Surrogate-model predictions

At the ML-predicted HSE06 hybrid DFT level, a pair made of titanium on the tungsten site and nickel at an interstitial site (Ti_W–Ni_i) in 2H-WSe2 (remark: shallow levels aren't counted) shows an acceptor ionization energy (-/0) of 0.41 eV.
At the ML-predicted HSE06 hybrid DFT level, S migration by the interstitial mechanism in Cu2O [Pn-3m] (cuprite, charge 0) shows a migration barrier of 0.59 eV.